At the ML model of a dielectric-dependent hybrid + spin-orbit coupling level, the β-(InxGa1−x)2O3 (x = 0.125)/β-Al0.25In0.25Ga1.5O3 heterojunction (substrate: β-Al0.25In0.25Ga1.5O3(010)) (remark: this method failed a lab check) shows a conduction-band edge of the second layer above that of the first layer of 0.21 eV.
At the ML-r2SCAN level, BeAg3Ge2P9 [C2] shows a hole effective mass of 0.51 m₀.